Approximate values from a learned model for materials that may not exist (not simulated directly):

With ML-r2SCAN, quasi-harmonic to first order, we obtain for Zn4Ag2Y [I4/mmm, No. 139] a r²SCAN orientation-averaged coefficient of linear thermal expansion at room temperature of 19 ×10⁻⁶ K⁻¹.